Surrogate-model predictions for real and hypothetical materials (not first-principles results).

GeMn2O4 in No. 95 / ML-r²SCAN+U and HSE06 / largest thickness coupling k2: 0.00 %
BaGeSe2 in No. 26, at 300 K / ML-r²SCAN+rVV10 / lattice thermal conductivity (c): 1.48 W/(m K)
Al2O6Sr in No. 9, N at the O position / ML-DD-RSH-CAM (remark: further charges may be stable) / transition level below conduction band (+1/0): 5.02 eV
Cr2Cu3F20Fe3 in No. 65, at 300 K / ML-r²SCAN+U / median speed (heat carriers): 2.90 km/s
Sr2YInS5 in Cmc21 / ML-DFT (r2SCAN) / mean longitudinal polar phonon: 31.2 meV
AlMgV6 in No. 200 / ML-DFT (r2SCAN) / Curie Weiss temperature: -372 K
Ag3KS2 in No. 12 / ML-DFT (r2SCAN) / electron polaron binding: 22 meV
Zn3UGa2 in P4/mmm / ML-DFT (r2SCAN) / bulk over shear modulus: 1.61